# ML estimates (not first-principles results)

Within ML-DFT (r2SCAN), LaWGe in I4$_1$md, tetragonal is found to have a universal elastic anisotropy (A$_U$) of 0.34.

Within ML-DFT (r2SCAN), La$_2$Fe$_8$OsRu$_2$ in P4mm, tetragonal is found to have a CIELAB lightness L* of 79.8.

Within ML-DFT (r2SCAN), Hf$_2$Ni$_2$Bi in P4/mbm, tetragonal is found to have an elastic stiffness constant C$_{13}$ of 105 GPa.

the Al$_{0.8125}$Ga$_{0.1875}$P/In$_{0.125}$Al$_{0.875}$P heterojunction on Ge(110) was studied in ML-HSE06 + SOC, where its predicted band gap E$_g$ of Al$_{0.8125}$Ga$_{0.1875}$P equals 1.99 eV.